BiGaAsO6 (space group P-31c) by ML-DFT-r2SCAN -> reflectance at a wavelength of 550 nm 17.3 %
Pt5Cu6In (space group Cmmm) by ML-DFT-r2SCAN -> reflectance at a wavelength of 550 nm 59.5 %
NiIr3 (space group Pm-3m) by ML-DFT-r2SCAN -> reflectance at a wavelength of 550 nm 77.4 %
Sr3CaSb10Au6 (space group Ibam) by ML-DFT-r2SCAN -> reflectance at a wavelength of 550 nm 49.0 %
La4Mg3Ga16Cu (space group P1) by ML-DFT-r2SCAN -> reflectance at a wavelength of 550 nm 65.6 %
Pr2IrPt3 (space group P-1) by ML-DFT-r2SCAN -> reflectance at a wavelength of 550 nm 56.9 %
YMg11Ru (space group R-3m) by ML-DFT-r2SCAN -> reflectance at a wavelength of 550 nm 67.3 %
Pd6CdIn5 (space group P3m1) by ML-DFT-r2SCAN -> reflectance at a wavelength of 550 nm 46.4 %
SrRh (space group R-3m) by ML-DFT-r2SCAN -> reflectance at a wavelength of 550 nm 43.8 %
Sc2TiRh5B2 (space group P4/mbm) by ML-DFT-r2SCAN -> reflectance at a wavelength of 550 nm 46.8 %
LaCuInSn (space group Pmmm) by ML-DFT-r2SCAN -> reflectance at a wavelength of 550 nm 65.5 %
HfPdSi4 (space group P-6m2) by ML-DFT-r2SCAN -> reflectance at a wavelength of 550 nm 56.8 %